Estimates for ideal, clean interfaces

When Fm-3m CaF2(110) on Cmcm InVO4(011) is calculated with ML-predicted r2SCAN+rVV10, the work of separation is 0.54 J/m².
When ZnO (11-20) on a CaPtF6 (01-12) substrate is calculated with ML-predicted r2SCAN+rVV10, the work of separation is 0.96 J/m².
We ran ML-predicted r2SCAN+rVV10 on Fm-3m Cs2SnCl6(111) on P-3m1 CaMg2Bi2(0001) and found that its work of separation is 0.51 J/m².
We ran ML-predicted r2SCAN+rVV10 on AlTi4N3 (0001) on a TlI (010) substrate (remark: this method failed a lab check: work of separation) and found that its work of separation is 1.3 J/m².
When Ni (100) on a β-W (111) substrate is calculated with ML-predicted r2SCAN+rVV10, the work of separation is 5.02 J/m².
When Mg (10-10) on a Ba2ZnN2 (101) substrate is calculated with ML-predicted r2SCAN+rVV10 (remark: this method failed a lab check: work of separation), the work of separation is 0.73 J/m².
We ran ML-predicted r2SCAN+rVV10 on Ta (111) on a Nb2GaC (0001) substrate and found that its work of separation is 4.41 J/m².
When HfIr3 (111) on a Pd2Ge (11-21) substrate is calculated with ML-predicted r2SCAN+rVV10, the work of separation is 3.91 J/m².